# Surrogate-model predictions for materials that may not exist

We ran ML-r2SCAN+rVV10 on a learned potential's paths on interstitial yttrium (Y_i) diffusion in Sr2Y6GaCuBr11 (space group Cm) (path: the easiest) and found that its migration barrier is 1.23 eV.
We ran ML-r2SCAN on a learned potential's paths on yttrium vacancy migration in Y2HfSc2GeO10 (space group P321) (ion charge: 3, path: the easiest) and found that its migration barrier is 2.43 eV.
When fluorine vacancy migration in SrLaTaO4F2 (space group P-1) (ion charge: -1, path: the easiest) is calculated with ML-HSE06 on a learned potential's paths, the migration barrier is 0.64 eV.
We ran ML-HSE06 on a learned potential's paths on interstitial oxygen (O_i) diffusion in Lu2SrO4 (space group P4/ncc) (ion charge: -2, path: the easiest) and found that its migration barrier is 0.76 eV.
When interstitial actinium (Ac_i) diffusion in Ac2S3 (actinium(III) sulfide) (space group Fddd) (ion charge: 3, path: the easiest) is calculated with ML-r2SCAN on a learned potential's paths, the migration barrier is 1.64 eV.
We ran ML-r2SCAN on a learned potential's paths on interstitial boron (B_i) diffusion in Ti4B2TeC (space group Cmcm) (path: the easiest) and found that its migration barrier is 1.22 eV.
When strontium vacancy migration in SrIn2P2 (space group P63/mmc) (path: the easiest) is calculated with ML-r2SCAN+rVV10 on a learned potential's paths, the migration barrier is 1.46 eV.
We ran ML-r2SCAN+rVV10 on a learned potential's paths on Ba migration by the vacancy mechanism in Cs2BaGeCl6 (space group P21/c) (charge: 1, path: the easiest) and found that its migration barrier is 1.18 eV.
We ran ML-r2SCAN+rVV10 on a learned potential's paths on interstitial calcium (Ca_i) diffusion in CaCd7Te8 (space group F-43m) (ion charge: 2, path: the easiest) and found that its migration barrier is 0.70 eV.
When interstitial selenium (Se_i) diffusion in ZrSeS (space group P-3m1) (ion charge: 1, path: the easiest) is calculated with ML-HSE06 on a learned potential's paths, the migration barrier is 0.78 eV.
We ran ML-r2SCAN on a learned potential's paths on barium vacancy migration in BaSn2 (space group Pnma) (path: the easiest) and found that its migration barrier is 1.05 eV.
We ran ML-r2SCAN on a learned potential's paths on silicon vacancy migration in MgAl2Si2 (space group P-3m1) (path: the easiest) and found that its migration barrier is 1.08 eV.
We ran ML-r2SCAN on a learned potential's paths on interstitial tin (Sn_i) diffusion in ZrSn (space group Cmcm) (path: the easiest) and found that its migration barrier is 0.47 eV.
When gadolinium vacancy migration in GdGaO3 (gadolinium orthogallate) (space group Pnma) (ion charge: 3, path: the easiest) is calculated with ML-HSE06 on a learned potential's paths, the migration barrier is 3.74 eV.
We ran ML-r2SCAN on a learned potential's paths on magnesium vacancy migration in Mg8ZrTi7O24 (space group I4mm) (ion charge: 2, path: the easiest) and found that its migration barrier is 1.46 eV.
We ran ML-HSE06 on a learned potential's paths on sulfur vacancy migration in MgS (magnesium sulphide) (space group Fm-3m) (ion charge: -2, path: the easiest) and found that its migration barrier is 1.75 eV.
When cesium vacancy migration in Cs2Ru(NO)Cl5·2H2O (space group P21/c) (ion charge: 1, path: the easiest) is calculated with ML-r2SCAN on a learned potential's paths, the migration barrier is 0.48 eV.
When zinc vacancy migration in Zn3Hf (space group P63/mmc) (path: the easiest) is calculated with ML-r2SCAN on a learned potential's paths, the migration barrier is 0.33 eV.
When magnesium vacancy migration in rock-salt magnesia (ion charge: 2, path: the easiest) is calculated with ML-r2SCAN+U on a learned potential's paths, the migration barrier is 2.20 eV.
When iron vacancy migration in Zn12CrFe3 (space group Pm-3m) (path: the easiest) is calculated with ML-r2SCAN on a learned potential's paths, the migration barrier is 1.51 eV.
When Gd migration by the vacancy mechanism in Gd2Co7B3 (space group P6/mmm) (path: the easiest) is calculated with ML-r2SCAN on a learned potential's paths, the migration barrier is 1.91 eV.
We ran ML-r2SCAN on a learned potential's paths on Ca migration by the vacancy mechanism in CaPdBO (space group P4/nmm) (path: the easiest) and found that its migration barrier is 1.40 eV.
We ran ML-r2SCAN on a learned potential's paths on interstitial selenium (Se_i) diffusion in ScSe (scandium monoselenide) (space group Fm-3m) (path: the easiest) and found that its migration barrier is 0.14 eV.
When magnesium vacancy migration in Mg3HgTe4 (space group P-43m) (ion charge: 2, path: the easiest) is calculated with ML-HSE06 on a learned potential's paths, the migration barrier is 0.82 eV.